{"formula": "tetragonal Al₂SiSe", "sg": "I4̄2d, tetragonal", "xc": "ML-DFT (r2SCAN)", "mean lattice thermal conductivity with one isotope of each element at 300 K by the Boltzmann equation in r2SCAN [W/(m K)]": 20.3}
{"formula": "vanadocene (C₁₀H₁₀V)", "case": "for T = 300 K", "xc": "ML-DFT (r2SCAN)", "isotopically pure lattice thermal conductivity [W/(m K)]": 2.04}
{"formula": "orthorhombic CuSr₂O₃", "sg": "Immm, orthorhombic", "case": "for T = 300 K", "xc": "ML-DFT (r2SCAN)", "isotopically pure lattice thermal conductivity [W/(m K)]": 9.1}
{"formula": "monoclinic Ti₂AlLiO₆", "sg": "C2/c, monoclinic", "xc": "ML-DFT (r2SCAN)", "mean lattice thermal conductivity with one isotope of each element at 300 K by the Boltzmann equation in r2SCAN [W/(m K)]": 4.9}
{"formula": "monoclinic In₃Mg₃Ba₄GeN₉", "sg": "Cm, monoclinic", "xc": "ML-DFT (r2SCAN)", "mean lattice thermal conductivity with one isotope of each element at 300 K by the Boltzmann equation in r2SCAN [W/(m K)]": 3.7}
{"formula": "triclinic Rb₃Cs₃Fr₄IClO₁₂", "sg": "P1̄, triclinic", "case": "for T = 300 K", "xc": "ML-DFT (r2SCAN)", "isotopically pure lattice thermal conductivity [W/(m K)]": 0.51}
{"formula": "orthorhombic CaCsI₃", "sg": "Pnma, orthorhombic", "case": "for T = 300 K", "xc": "ML-DFT (r2SCAN)", "isotopically pure lattice thermal conductivity [W/(m K)]": 0.34}
{"formula": "trigonal WBiYO₆", "sg": "P3̄1c, trigonal", "xc": "ML-DFT (r2SCAN)", "mean lattice thermal conductivity with one isotope of each element at 300 K by the Boltzmann equation in r2SCAN [W/(m K)]": 1.84}
{"formula": "monoclinic WMgPbCaO₆", "sg": "P2₁, monoclinic", "xc": "ML-DFT (r2SCAN)", "mean lattice thermal conductivity with one isotope of each element at 300 K by the Boltzmann equation in r2SCAN [W/(m K)]": 2.13}
{"formula": "orthorhombic Zn₇MgTe₆S₂", "sg": "Pmn2₁, orthorhombic", "case": "for T = 300 K", "xc": "ML-DFT (r2SCAN)", "isotopically pure lattice thermal conductivity [W/(m K)]": 8.7}
{"formula": "hexagonal TlKS₂", "sg": "P6₃/mmc, hexagonal", "xc": "ML-DFT (r2SCAN)", "mean lattice thermal conductivity with one isotope of each element at 300 K by the Boltzmann equation in r2SCAN [W/(m K)]": 1.40}
{"formula": "trigonal Al₃LiSiSb₂", "sg": "P3m1, trigonal", "case": "for T = 300 K", "xc": "ML-r²SCAN+rVV10", "isotopically pure lattice thermal conductivity [W/(m K)]": 7.7}
{"formula": "cubic La₅AsC₉", "sg": "F4̄3m, cubic", "xc": "ML-r²SCAN+rVV10", "mean lattice thermal conductivity with one isotope of each element at 300 K by the Boltzmann equation in r2SCAN [W/(m K)]": 2.92}
{"formula": "monoclinic SnGaSr₂P", "sg": "P2₁/m, monoclinic", "case": "for T = 300 K", "xc": "ML-r²SCAN+rVV10", "isotopically pure lattice thermal conductivity [W/(m K)]": 2.32}
{"formula": "hexagonal TaLiS₂", "sg": "P6₃/mmc, hexagonal", "xc": "ML-DFT (r2SCAN)", "mean lattice thermal conductivity with one isotope of each element at 300 K by the Boltzmann equation in r2SCAN [W/(m K)]": 15.2}
{"formula": "MgZnS2", "sg": "C2221", "case": "at 300 K", "xc": "ML-r²SCAN+rVV10", "isotopically pure lattice thermal conductivity [W/(m K)]": 13.1}
{"formula": "orthorhombic Sn₂Ag₃CuCa₂Se₈", "sg": "P2₁2₁2, orthorhombic", "xc": "ML-r²SCAN+rVV10", "mean lattice thermal conductivity with one isotope of each element at 300 K by the Boltzmann equation in r2SCAN [W/(m K)]": 0.38}
{"formula": "orthorhombic TiPtLi₄O₆", "sg": "Pna2₁, orthorhombic", "case": "for T = 300 K", "xc": "ML-DFT (r2SCAN)", "isotopically pure lattice thermal conductivity [W/(m K)]": 5.8}
{"formula": "Nb4Co3MoO16", "sg": "Cc", "case": "at 300 K", "xc": "ML-r²SCAN+U", "isotopically pure lattice thermal conductivity [W/(m K)]": 3.24}
{"formula": "monoclinic Sr₃Si₂P₄", "sg": "P2₁/c, monoclinic", "case": "for T = 300 K", "xc": "ML-DFT (r2SCAN)", "isotopically pure lattice thermal conductivity [W/(m K)]": 4.8}
{"formula": "trigonal LaCrV₂O₈", "sg": "P3̄, trigonal", "case": "for T = 300 K", "xc": "ML-r²SCAN+U", "isotopically pure lattice thermal conductivity [W/(m K)]": 1.87}
{"formula": "trigonal SnTl₂P₂S₆", "sg": "P3̄m1, trigonal", "case": "temperature: 300", "xc": "ML-r²SCAN+rVV10", "mean lattice thermal conductivity with one isotope of each element at 300 K by the Boltzmann equation in r2SCAN [W/(m K)]": 0.72}
{"formula": "triclinic B₅As₃S₃", "sg": "P1, triclinic", "case": "for T = 300 K", "xc": "ML-r²SCAN+rVV10", "isotopically pure lattice thermal conductivity [W/(m K)]": 94}
{"formula": "monoclinic BaMoO₆Zr", "sg": "P2₁/c, monoclinic", "case": "for T = 300 K", "xc": "ML-DFT (r2SCAN)", "isotopically pure lattice thermal conductivity [W/(m K)]": 1.27}